ML-r²SCAN predicts that RuOs2IrB6 in P3m1 has a Debye temperature of 600 K.

ML-r²SCAN predicts that Mo₃Pt₃Zr₂ in Amm2 has a Debye temperature of 362 K.

ML-r²SCAN gives Mo₂Na₂O₇ in P1̄ a Debye temperature of 318 K.

ML-r²SCAN predicts that Y5ZrAs6 in C2/m has a Debye temperature of 375 K.

ML-r²SCAN gives NiRh₄SbZr₆ in C2/m a Debye temperature of 283 K.

ML-r²SCAN gives Er₂RaS₄ in Pnma a Debye temperature of 269 K.

ML-r²SCAN predicts that GaIn₂Sr in P4/mmm has a Debye temperature of 235 K.

ML-r2SCAN+rVV10 predicts that In4GeTe7 in Pmn21 has a Debye temperature of 126 K.